## BaFeAsF (space group P-1), at 300 K
ML-r2SCAN results
isochoric heat capacity per unit volume: 1.85 MJ/(m³ K)